{"compound": "MnPt(110)/K₃Bi(0001)", "method": "ML-r2SCAN+rVV10 with HSE06 band edges", "remark": "this method failed a lab check", "n-type Schottky barrier [eV]": -0.5}